Properties predicted by machine learning for real and hypothetical materials (not first-principles results)

With ML-r2SCAN+rVV10, we obtain for glassy (Hf0.93Te0.07)O2 (remark: a learned potential made the glass) a density of 9.18 g/cm³. Calculations on monolayer GaS on NiSi2(110) with ML-r2SCAN+rVV10 with HSE06 band edges (remark: this method failed a lab check) yield an electron barrier of 1.08 eV. Calculations on Rb2SrCaNb2S8 [Imm2] with ML-r2SCAN+rVV10 yield a mean electron effective mass of 1.19 m_e. With an ML model of the study of adsorption in HSE06+D4 (starting from r2SCAN's structures), we obtain for the (0001) surface plane of Ni3NTa [R-3m] an adsorption energy of H by HSE06+D4 of -0.87 eV. Calculations on Cr2Mn3SiC [Fd-3m] with ML-r2SCAN yield a shear modulus of 115 GPa. With ML-r2SCAN+U+rVV10, we obtain for NaTl2CeBr6 [P21/c] a hole mass of 23.4 m_e. Calculations on Zn2SeF2 [P-4m2] with ML-r2SCAN+rVV10 (remark: without LO-TO splitting) yield a highest zone-center phonon frequency of 384 cm-1. Calculations on the KTa0.5Sb0.5O3/Sr0.5Pb0.5TiO3 heterojunction, coherently strained to (001)-oriented SrGeO3 with an ML model of a dielectric-dependent hybrid+SOC (remark: this method failed a lab check) yield a hole barrier from the first layer into the second of -1.79 eV. Calculations on Mn2SnPt2PbO12 [P42nm] (at 300 K) with ML-r2SCAN yield an isotopically pure lattice thermal conductivity of 15.9 W/(m K). Calculations on Nb2CuSi2 [Immm] with ML-r2SCAN yield a plasma frequency of 3.76 eV. With ML-r2SCAN+U, we obtain for GaVO4 [P-1] (remark: without LO-TO splitting) a highest zone-center phonon frequency of 995 cm-1. With ML-HSE06, we obtain for a substitutional fluorine impurity at the silicon site (FSi) in Mg2SnSiP4 [I-4] (remark: further charges may be stable) a transition level above valence band (0/-1) of 1.39 eV. Calculations on Ag4SnTe4 [Pnma] with ML-HSEsol yield an estimated band gap of 0.57 eV. With ML-HSE06 on a learned potential's paths, we obtain for oxygen vacancy (V(O)) diffusion in Sc3O5 [Pc] (ion charge: -2, path: the easiest) a migration barrier of 0.68 eV. Calculations on glassy Sn-In-Ta-O (cation ratio Sn:In:Ta = 71:15:14) with ML-r2SCAN+rVV10 (remark: a learned potential made the glass) yield a Young's modulus of 121 GPa. With ML-r2SCAN, we obtain for BaGe5 [P6/mmm] an estimated band gap of 0.00 eV. With ML-HSE06, we obtain for K2MgBePN [Cm] an estimated band gap of 2.31 eV. Calculations on the BaHf0.25Ti0.75O3/BaSnO3 heterojunction, coherently strained to (001)-oriented BaHf0.25Ti0.75O3 with an ML model of a dielectric-dependent hybrid+SOC (remark: this method failed a lab check) yield a hole barrier from the first layer into the second of 0.58 eV. Calculations on P4/nmm Bi2OS2(001) on Pnnm InS(101) with ML-r2SCAN+rVV10 with HSE06 band edges yield a valence offset (film less substrate) of -0.22 eV. Calculations on the Pd(110)–1L GeSe interface with ML-r2SCAN+rVV10 yield a unrelaxed work of separation of 3.49 J/m². With ML-HSE06 with spin-orbit coupling where it matters, over all directions, we obtain for Na5PI2 [R-3m] a mean electron effective mass of 0.257 m_e. Calculations on the GaSb/AlGaSb (37.5% Al) heterojunction, coherently strained to (001)-oriented In0.75Al0.25As with ML-HSE06+SOC (remark: this method failed a lab check) yield an electron barrier from the first layer into the second of 0.16 eV. With ML-HSE06+SOC, we obtain for the GaP/AlAsP (68.75% P) heterojunction, coherently strained to (110)-oriented GaAs (remark: this method failed a lab check) an electron barrier from the first layer into the second of -0.23 eV. With ML-r2SCAN+rVV10, we obtain for a neutral sulfur monovacancy (VS) in CaCuCrS3 [P21/m] (S-rich) a formation energy of 2.87 eV. With ML-r2SCAN+rVV10 with HSE06 band edges, we obtain for Pb(111) on a LiTaO3(10−10) substrate an electron barrier of 1.11 eV. With ML-HSE06+SOC, we obtain for the AlGaAs (25% Al)/In0.1875Ga0.8125As0.75Sb0.25 heterojunction, coherently strained to (110)-oriented ZnS0.5Se0.5 (remark: this method failed a lab check) an electron barrier from the first layer into the second of -0.38 eV. With ML-r2SCAN with HSE06's shift, we obtain for glassy Al26.7Y11.6Si6.2O26.6N28.8 (remark: a learned potential made the glass; this method failed a lab check) an estimated Tauc gap of 4.22 eV. With ML-r2SCAN, we obtain for Sc3NiRh2GaAl2 [Amm2] an estimated band gap of 0.00 eV. With ML-r2SCAN+rVV10, we obtain for glassy gallium-antimony-selenium (9 at.% Ga, 36 at.% Sb and 55 at.% Se) (remark: a learned potential made the glass) a formation energy of -0.26 eV/atom. Calculations on glassy Si28B8.8O51.2N12 with ML-r2SCAN with HSE06's shift (remark: a learned potential made the glass; this method failed a lab check) yield an estimated Tauc gap of 5.83 eV. Calculations on Sm2CeAs3O [Pnma] with ML-HSE06 (remark: 4f levels left out) yield an estimated band gap of 0.00 eV. Calculations on Cr2AlC(0001) on top of AgYTe2(001) with ML-r2SCAN+rVV10 with HSE06 band edges (remark: this method failed a lab check) yield an electron barrier of 0.38 eV.